# Learned estimates of DFT results for possibly hypothetical materials

barium triselenide (101) (P-421m) deposited on GST(0001) (P-3m1)
functional: ML-r2SCAN+rVV10 with HSE06 band edges
valence band discontinuity ΔE_v (positive if higher in BaSe3): -0.72 eV

Sr0.5Pb0.5Hf0.5Ge0.5O3/potassium niobate heterojunction (substrate: KNbO3(001))
functional: an ML model of a dielectric-dependent hybrid+SOC
remark: this method failed a lab check
conduction band discontinuity ΔE_c (positive if higher in KNbO3): -2.05 eV

orthorhombic DyHO (space group I222)
functional: ML-DFT (r2SCAN)
ε_∞ (r2SCAN): 4.49

orthorhombic RbZnScF6 (space group Imma)
functional: ML-r2SCANh
ε(0): 9.0

Re on BeTe(001)
functional: ML-DFT (r2SCAN)
interfacial energy: 1.97 J/m²

orthorhombic PtCu5Ga3 (space group Imm2)
functional: ML-DFT (r2SCAN)
electrical resistivity at 300 K: 13.6 μΩ·cm

scandium(0001) on top of CrB-type niobium monoboride (010)
functional: ML-r2SCAN+rVV10
remark: this method failed a lab check
work of separation: 3.80 J/m²

orthorhombic MgSi(211) slab (space group Pnma)
functional: ML-DFT (r2SCAN)
work function φ: 4.00 eV